compound; space group; system; method; remark; result
BiN; Pnma; -; ML-HSE06+D3; -; estimated Eg 0.98 eV
yttrium carbonate; #199; Mo replacing Y (Mo_Y), under the most favorable growth conditions for the defect; ML-r2SCAN with HSE06 band edges; further charges may be stable; midgap formation energy 1.56 eV
SrFe10Sb6; Pnma; -; ML-r2SCAN; -; modulus of rigidity 31.1 GPa
NiGe–AlGaSb2(110) interface; -; -; ML-r2SCAN; -; energy per unit interface area 0.80 J/m2
Ba3Nb2O8(0001) [R-3m]/BaMg2Bi2(0001) [P-3m1] heterointerface, fit 2; -; -; ML-r2SCAN+rVV10 with HSE06 band edges; -; valence-band offset (Ba3Nb2O8 minus BaMg2Bi2) -4.79 eV
amorphous Hf0.69Zr0.31O1.769N0.154; -; -; ML-r2SCAN with HSE06's shift; "a learned potential made the glass; this method failed a lab check"; estimated Tauc band gap 4.27 eV
KLiRuCl6; P-31c; -; ML-r2SCAN+rVV10; -; electron effective mass m* 18.6 m_0
NbRh–Ga2AsSb(110) interface; -; -; ML-r2SCAN; -; energy per unit interface area 0.42 J/m2